monoclinic CsHfNaTe₃ in C2/c / ML-r²SCAN+rVV10 / predicted bandgap 1.3 eV
triclinic LaMnNb₁₅Se₄₈Sr₇ in P1, neutral V_Se center, μ_Se at the Se-rich limit / ML-r2SCAN meta-GGA / energy of formation 0.5 eV
hexagonal Ag₂Cr₃Sc₃ in P-62m / ML-r2SCAN meta-GGA / predicted bandgap 0.0 eV
tetragonal As₂CdGe₃Mg₂P₄ in I-42d, (110) slab / ML-r2SCAN meta-GGA / E_vac − E_VBM 5.5 eV
Nb₃Te₄/β-Ga₂O₃(100) interface / ML-r²SCAN with HSE06 band edges (remark: this method failed a lab check) / n-type Schottky barrier 0.6 eV
AgGeSn2 in P4/mmm / ML-r2SCAN meta-GGA / ħω_p 8.7 eV
hexagonal B₂BaO₄ in P6₃/mcm / ML-r²SCAN+rVV10 (remark: without LO-TO splitting) / highest-frequency Γ mode without LO–TO splitting 1498 cm-1
tetragonal CdHg₂MgSe₄ in I-42m, F_Se center / ML-r²SCAN with HSE06 band edges (remark: further charges may be stable) / donor level (+/0) above Ev 1.1 eV
triclinic C₉H₉F₃N₄O₄ in P-1, V_F center / ML-DD-RSH-CAM (remark: further charges may be stable) / donor level (+/0) above Ev 2.4 eV
monolayer HfSe2 on Zr(0001) / ML-r²SCAN+rVV10 / Wad (unrelaxed) 2.2 J/m²
Fe(110) on MgO(110) / ML-r²SCAN+rVV10 with HSE06 band edges / n-type Schottky barrier 2.8 eV
In2GaSnTe4 in C2 / ML-HSE06 hybrid DFT / E_form -0.3 eV per atom
monoclinic BNaO₃Sr in P2₁/c, Co_B center / ML-r²SCAN with HSE06 band edges (remark: further charges may be stable) / acceptor level (0/-) above Ev 3.0 eV
orthorhombic Ca₃F₁₂RhSc in Aem2 / ML-HSE06 hybrid DFT / predicted bandgap 4.3 eV
monoclinic MoO₆S in Cm / ML-r²SCAN+U+rVV10 / bulk modulus B 39 GPa
Ta₆₂As₅Te₃₃ glass / ML-r²SCAN with HSE06's shift (remark: a learned potential made the glass; this method failed a lab check) / predicted band gap energy by the Tauc method 2.1 eV
triclinic Cu₂Mo₄O₁₆Sr₃ in P-1 / ML-r²SCAN+U (remark: without LO-TO splitting) / highest-frequency Γ mode without LO–TO splitting 900 cm-1
WC/AlGaN₂(000-1) interface / ML-r2SCAN meta-GGA / specific interfacial energy 2.5 J/m²
monoclinic CuGa₄La₁₆Ta in C2/m, (20-1) slab / ML-r2SCAN meta-GGA / work function φ 2.9 eV
amorphous P55Ti38In7 oxide / ML-r²SCAN+rVV10 (remark: a learned potential made the glass) / tensile modulus 68 GPa
amorphous Sb55Se45 / ML-r²SCAN+rVV10 (remark: a learned potential made the glass) / dens. 5.5 g/cm^3
tetragonal MgNi₂O₈V₂ in I4₁cd / ML-r²SCAN+U and HSE06 / high-frequency relative permittivity 4.2
orthorhombic Al₂O₅Sn in Pbam, Mg_Al center / ML-DD-RSH-CAM (remark: further charges may be stable) / acceptor level (0/-) above Ev 2.4 eV
monoclinic AlGaInPt in C2/m / ML-r2SCAN meta-GGA / modulus of rigidity (G) 38 GPa